Calculated results with some random noise added

## rhombohedral perovskite lanthanum aluminum oxide, oxygen–aluminum divacancy (VO–VAl)
approximate HSE06 hybrid DFT results
binding energy of the complex ((V_Al-V_O) (q = -1) formed from V_Al (q = -3) + V_O (q = +2), isolated defects minus complex): 2.44 eV